All values below are estimates from a machine-learned model of what the named method would give, not calculations or measurements. Some random noise has been added.

The ML-estimated HSE06 incremental binding energy (separate cluster and interstitial minus the combined complex, all neutral) for the N4V cluster in Ge (Fd-3m) after capturing the Cu_i defect is 1.64 eV.
Note on interstitial W held at a vacancy whose nearest neighbours include two Mg in silicon: attachment energy (one extra neutral interstitial joining a neutral cluster, positive if bound) with ML-estimated HSE06 is 2.9 eV.
For substitutional Sr on the Si site paired with a single Ni interstitial at nearest-neighbour distance in Si (Fd-3m) (remark: all defects neutral), the pairwise binding energy at the ML-estimated HSE06 level of theory is about 2.4 eV.
Evaluating the sequential binding energy (energy with which the preformed neutral cluster holds one further neutral interstitial) for W at an interstitial site bound to the dopant-decorated vacancy Bi3V in Ge (Fd-3m) with ML-estimated HSE06 gives 1.28 eV.
The value we adopt for the ML-estimated HSE06 binding energy (separated minus paired, all defects neutral) of interstitial Ru and a substitutional Sn atom in adjacent positions in the Si lattice is 0.4 eV.
For the interstitial detachment energy (cost of moving the added interstitial far from the cluster, all species neutral) for the S_i defect held at a cluster of three Te substituted next to a vacancy in Si, the ML-estimated HSE06 value is 2.25 eV.
Note that the ML-estimated HSE06 neutral-pair binding energy for Co at an interstitial site as a nearest neighbour of substitutional Al on the Ge site in SiGe is 1.4 eV.
Within ML-estimated HSE06, the pair binding energy (neutral charge states, negative if unbound) for a single C interstitial immediately neighbouring substitutional Ba on the Si site in Si (Fd-3m) comes to 1.7 eV.
